formula; space group; functional; electron effective mass [m_0]
NaMo2O5(PO4); Pmmn; ML-r²SCAN; 3
lead metasilicate; R-3; ML-r2SCAN, without spin-orbit coupling, over all directions; 0.8
Cs2K2In2Cl9F3; P-1; ML-r²SCAN; 3
Zn2TiF8; P1; ML-r2SCAN+rVV10; 19
Na2Rh2GeS6; C2/m; ML-r²SCAN; 1.2
Ba4Sm2Ni2O9; P-4n2; ML-r²SCAN; 2.5
CaTl8V8Hg7Cl48; P312; ML-r2SCAN+U+rVV10; 13
platinum(II) sulfate; Ibam; ML-r2SCAN+rVV10; 1.6
NaInHfO4; P21/c; ML-r2SCAN, without spin-orbit coupling, over all directions; 0.4
Ba10SbPN14; C2/m; ML-r2SCAN+rVV10; 1.2
K2NaYbSb2; P-4m2; ML-r2SCAN+rVV10; 8
Sc7AlAs8O24; P-1; ML-r2SCAN+rVV10; 2.7
Bi2WO6; I41/amd; ML-r²SCAN; 0.8
Na3Li12Al2GaSi6S24; P1; ML-r²SCAN; 1.3
Sr2EuNbO6; R-3; ML-r²SCAN; 9
BaLaSb2S6; P21/c; ML-r2SCAN+rVV10; 0.6